About these data: all values are estimated by a machine-learned model of the named method and are neither calculated nor measured. Some random noise has been added.

This section concerns the Mn interstitial at the junction of TiN and Si(001) (remark: an idealized interface), whose segregation energy (final minus initial energy as the dopant leaves the semiconductor interior for the best interface site) in estimated r2SCAN is -2.24 eV.
Turning to a pair of adjacent defects in In2O3 (Ia-3) comprising substitutional Ti on the In site and the Nb interstitial, the estimated HSE06 defect-pair binding energy (all species neutral, positive for attraction) amounts to 0.5 eV.
The segregation energy per dopant atom obtained with estimated r2SCAN for the Sb_Si substitutional defect at an interface site in the Sr (fcc)/SiGe(001) stack (remark: an idealized interface) is -2.52 eV.
Checked the estimated r2SCAN interfacial dopant segregation energy for substitutional Sn on the Si site at the HfNi2Si2/Si(001) interface (remark: an idealized interface) and got -0.12 eV.
For reference, the estimated r2SCAN+rVV10 relaxed work of separation for an interface holding 5.6 atoms/nm² of F between Au(111) and Ni2Si(210) (Co2Si structure) (remark: this method has passed no lab check, and failed one on pairs that react) is 1.0 J/m².
Within the estimated r2SCAN approximation, the work of separation for the W(110)/SrO-ended cubic perovskite-type SrTiO3(001) interface with 4.9e14 Mg atoms per square centimetre (remark: not checked against measurements) takes the value about 1.2 J/m2.
When the Mo_i defect at the Yb (fcc)/Si(111) interface (remark: an idealized interface) is treated with estimated r2SCAN, the interface segregation energy (lowest-energy interface site minus semiconductor bulk site) is about -1.2 eV.
